Estimates, from a fitted model

ML-estimated bulk modulus B [gigapascals]:
Dy<sub>0.97</sub>Fe<sub>0.03</sub> is 42
AuNi<sub>3</sub> is 180
ErLuBi2 is 61
AlAsRu is 160
NSe is 13
Au<sub>2</sub>W is 220
Al<sub>9</sub>Cu<sub>2</sub>Sr is 78
Nb4InO8 is 150
Co2CrIn is 170
Cr<sub>0.99</sub>Ir<sub>0.01</sub>TaO<sub>4</sub> is 190
CN<sub>7</sub>Si<sub>3</sub>Sr<sub>3</sub> is 110
Na4Sr3Ge2N6 (C2/m) is 73
Fe<sub>2</sub>O<sub>16</sub>Pb<sub>3</sub>V<sub>4</sub> is 73
GaNZr<sub>2</sub> is 170
Nb<sub>0.6</sub>Ti<sub>0.4</sub> is 140
Cu<sub>1.53</sub>Tl<sub>0.25</sub>Te is 48
NiTiSr3O6 is 130
cesium selenide is 14
Br<sub>2</sub>Ca<sub>3</sub>Fe<sub>2</sub>Se<sub>5</sub> is 35
Cs<sub>0.664</sub>Rb<sub>0.166</sub>Fe<sub>1.72</sub>Se<sub>2</sub> is 21
Al<sub>0.714</sub>Pd<sub>0.852</sub>Ga<sub>0.0868</sub>Au<sub>0.3472</sub> is 160
O<sub>8</sub>Sr<sub>2</sub>W<sub>3</sub> is 150
Ge<sub>2</sub>NaO<sub>6</sub>Ru is 90
Pt<sub>0.3</sub>Pd<sub>0.7</sub>Te<sub>2</sub> is 64
Sm1.99Bi0.01Ir2O7 is 200
As<sub>2</sub>Sn is 51
Cu<sub>2</sub>O<sub>4</sub>Y is 160
I<sub>17</sub>La<sub>3</sub>NiRb<sub>6</sub> is 12
orthorhombic CeLaO<sub>3</sub> (Pnma) is 120
Li2SnF6 is 46
Ho2Cu3Si3O12 is 120
CInNbZr is 160